Surrogate-model predictions

estimated HSE06 run on HfO2, +2 state of Sr in interstitial configuration, monoclinic finished: hopping barrier for long-range diffusion = 2.54 eV
ML-estimated r2SCAN run on ZnO, Y_Zn bound to a nearest-neighbour Zn vacancy, q = -1, wurtzite finished: migration enthalpy = 1.32 eV
estimated HSE06 run on SiC (F-43m), migration of interstitial Cr, 3C, charge 0 finished: activation energy for migration = 3.35 eV
surrogate r2SCAN run on Ge (Fd-3m), potassium migration by the vacancy mechanism, diamond-cubic, on Ge's site, paired with a vacancy of Ge, charge +1 finished: energy barrier for diffusion (excluding formation) = 1.99 eV
estimated r2SCAN run on YF3, interstitial As atom in the +5 charge state, orthorhombic finished: activation energy for migration = 2.22 eV
ML-r2SCAN run on HfZrO4, Mg(i) in charge state 0, ordered ferroelectric finished: migration energy = 1.6 eV
ML-r2SCAN run on InGaZnO4, B interstitial carrying total charge +1, ordered crystalline finished: rate-limiting migration barrier = 1.33 eV
ML-predicted HSE06 run on zinc-blende ZnTe, Pd_int carrying total charge +1 finished: migration barrier = 0.34 eV
surrogate r2SCAN run on hexagonal La2O3, Pd_i in charge state +3 finished: migration barrier = 1.62 eV
surrogate HSE06 run on TiO2 (I41/amd), vacancy-assisted Fe on Ti sites (with V_Ti) in the 0 charge state, anatase finished: migration energy = 2.42 eV
ML-HSE06 run on fluorite CaF2, Se_F + V_F complex carrying total charge -2 finished: migration enthalpy = 3.06 eV
ML-predicted r2SCAN run on MoS2, Ca on interstitial sites in charge state +2, bulk 2H finished: long-range migration barrier = 1.42 eV
surrogate HSE06 run on GeO2 (P42/mnm), migration of interstitial P, rutile, charge -1 finished: migration barrier = 1.23 eV
surrogate r2SCAN run on silicon, mobile interstitial Ta in charge state -1 finished: migration energy = 2.23 eV
surrogate r2SCAN run on C, As_C–V_C pair with charge -2, diamond-cubic finished: rate-limiting migration barrier = 7.64 eV